Wherever a method is named below, the value is a machine-learned estimate of what it would give, not a calculation or measurement. Some random noise has been added.

As for Te at a site normally held by O and C occupying one O site side by side in rock-salt MgO, the neutral-state binding energy with ML-HSE06 comes out at 1.25 eV.
The table lists the ML-HSE06 binding energy (energy released when two neutral defects form a neutral pair) for wurtzite GaN containing the Ge_Ga substitutional defect and Bi substituting for N as nearest neighbours as about 0.5 eV.
The ML-r2SCAN separation energy per unit area (after relaxation, impurity kept on the side that minimizes the energy) for Pb(001) in contact with TaN-ended TaN(11-21) (ε-TaN structure) across an interface containing H at a coverage of 1.67 ML (remark: not checked against measurements) is 0.3 J/m².
In the ML-HSE06 description of Sr on the Si sublattice as a nearest neighbour of the Fe interstitial in Si (Fd-3m), the pair stabilization energy (energy saved by combining two neutral defects into a neutral complex) is 2.6 eV.
Entry for the Ga-on-Y substitution directly beside the C_O substitutional defect in bixbyite Y2O3: ML-HSE06 complex binding energy (sum of the two neutral formation energies minus that of the neutral pair) = 1.0 eV.
Property: binding energy (cost of moving the two defects far apart, all species neutral); system: the nearest-neighbour pair of one N atom in an interstitial position and one As atom in place of a host Si atom in Si3N4 (P63/m); ML-HSE06 value: about 3.3 eV.
The ML-r2SCAN interface segregation energy (lowest-energy interface site minus semiconductor bulk site) for the F interstitial where LaSe meets Si(111) (remark: an idealized interface) is -3.7 eV.
With ML-r2SCAN, the interface segregation energy for IrSi on Si(110) with a single Ru interstitial at the interface (remark: an idealized interface) is -2.3 eV.
In ML-r2SCAN, the bulk-to-interface transfer energy (dopant energy at the best interface site minus that in the semiconductor) associated with an extra H atom between lattice sites at the interface between amorphous Al0.6Ti0.4O1.7 and Si(001) (remark: an idealized interface; a learned potential made the glass) is about -0.9 eV.
For an interstitial B atom at an interface site in the ErAs/Si(001) stack (remark: an idealized interface), we find the ML-r2SCAN bulk-to-interface transfer energy (dopant energy at the best interface site minus that in the semiconductor) to be -2.89 eV.
Within ML-r2SCAN, the relaxed work of separation (impurity left on the energetically preferred surface) for the Sc(0001)/Si2N2O(110) (sinoite structure) stack with 3.0 atoms/nm² of Cr between the layers (remark: not checked against measurements) comes to about 2.1 J/m².
The interfacial work of separation that ML-r2SCAN+rVV10 assigns to LaScO3(100) (orthorhombic perovskite structure) covered first with O at 8.0 atoms per nm² and then with Cu(111) (remark: this method failed a lab check: a work of adhesion's change between two substrates) is 1.6 J/m².
With exchange and correlation described by ML-r2SCAN, the relaxed work of adhesion for TiN(001) in contact with Ta-ended 211 MAX-type Ta2AlC(0001) across an interface containing Si impurities at 1.4e15 cm⁻² (remark: not checked against measurements) is 1.1 J/m².
With ML-HSE06, the neutral-interstitial binding energy for the defect in Ge made by adding the B interstitial to a vacancy decorated with one Se on adjacent substitutional sites is 4.2 eV.
The binding energy (neutral pair relative to its separate neutral parts, positive if bound) that ML-HSE06 assigns to substitutional W on the Hf site with the V_O defect as its nearest neighbour in polar orthorhombic HfO2 is 2.10 eV.
We report the ML-r2SCAN segregation energy (minimum dopant energy over interface sites minus its energy within the semiconductor) for an interface between Mo3Si and Si(111) containing the C_Si substitutional defect (remark: an idealized interface) as 0.4 eV.
